At the ML-r²SCAN level, a-Ba$_{24}$Sn$_{11.2}$Si$_{6.2}$O$_{58.7}$ (remark: a learned potential made the glass) shows a static dielectric constant of 13.7.
According to ML-r²SCAN, a-SiC:H (38 at.% Si, 55 at.% C and 7 at.% H, density 2.649 g/cm³) (remark: a learned potential made the glass) has a static dielectric constant of 11.2.
According to ML-r²SCAN, a-In$_{30.7}$Sn$_{4.2}$W$_{1.9}$Mg$_{1.5}$O$_{61.7}$ (remark: a learned potential made the glass) has a static dielectric constant of 16.6.
According to ML-r²SCAN, a-GaGeTeS (atomic ratio Ga:Ge:Te:S = 18:35:37:10) (remark: a learned potential made the glass) has a static dielectric constant of 21.8.
At the ML-r²SCAN level, a-Zn$_{30}$Ba$_{20}$O$_{50}$ (remark: a learned potential made the glass) shows a static dielectric constant of 14.4.
According to ML-r²SCAN, a-Zn$_{15.1}$Sn$_{10.6}$Ga$_{8.2}$Al$_{7}$O$_{59.1}$ (remark: a learned potential made the glass) has a static dielectric constant of 12.7.
At the ML-r²SCAN level, amorphous Si74La21Au5 oxide (remark: a learned potential made the glass) shows a static dielectric constant of 7.7.
According to ML-r²SCAN, a-Si$_{19.1}$Zr$_{10.6}$Al$_{4.4}$O$_{65.9}$ (remark: a learned potential made the glass) has a static dielectric constant of 7.8.
At the ML-r²SCAN level, a-WP (atomic ratio W:P = 39:61, density 2.236 g/cm³) (remark: a learned potential made the glass) shows a static dielectric constant of 17.9.
According to ML-r²SCAN, a-Ta$_{25.8}$Y$_{3.9}$O$_{70.3}$ (remark: a learned potential made the glass) has a static dielectric constant of 18.7.
At the ML-r²SCAN level, a-Al–Si–Y–B–O–N (21.6 at.% Al, 12.1 at.% Si, 5.2 at.% Y, 4.3 at.% B, 28.4 at.% O and 28.4 at.% N) (remark: a learned potential made the glass) shows a static dielectric constant of 9.9.
At the ML-r²SCAN level, amorphous Al71P29 oxynitride with 50% N (remark: a learned potential made the glass) shows a static dielectric constant of 8.8.